Values estimated by a neural network for real and hypothetical materials (not first-principles results).

ML-DFT (r2SCAN) run on Zr3NbN4 [R-3m], neutral Nb vacancy, Nb-rich finished: formation energy = 1.18 eV
ML-DFT (r2SCAN) run on RuP4 [No. 14], temperature: 300 K finished: κL (isotopically pure) = 23.3 W/m-K
ML-r²SCAN with HSE06 band edges run on CaBi2S4 [No. 15], substitutional Zr on the Bi site (remark: further charges may be stable) finished: (0/−) level relative to the valence band maximum = 2.00 eV
ML-DFT (r2SCAN) run on V6Mo5Zn [Immm] finished: B0 = 216 GPa
ML-r²SCAN+rVV10 run on H13C3SeN2O5 [No. 7] finished: me* = 6.2 m_e
ML-DFT (r2SCAN) run on Lu3O2F5 [No. 8] finished: me* = 0.53 m_e
ML-DFT (r2SCAN) run on Hf5Ti4Cr2N9 [C2/m], neutral Hf vacancy, Hf-rich finished: formation energy = 2.68 eV
ML-r²SCAN+rVV10 run on C2H3AgN3O4Re [No. 2] (remark: without LO-TO splitting) finished: maximum zone-center phonon frequency (no LO-TO splitting) = 3415 1/cm
ML-DFT (r2SCAN) run on LaPt5 on AlP(001) finished: energy per unit interface area = 0.34 J m-2
an ML model of a dielectric-dependent hybrid + SOC run on BaTiO3/Pb0.5Ba0.5ZrO3 heterojunction, pseudomorphic on SrHfO3(001) (remark: this method failed a lab check) finished: barrier height for holes going from BaTiO3 to Ba0.5Pb0.5ZrO3 = -0.21 eV
ML-r²SCAN+rVV10 run on U4Mn12TeSe7 [Imm2] finished: Drude plasma energy ħΩ_p = 1.16 eV
ML-r²SCAN with hybrid band edges run on a-PrAlO3/Ge stack (remark: a learned potential made the glass; this method failed a lab check; 4f levels left out) finished: electron tunneling barrier = 2.86 eV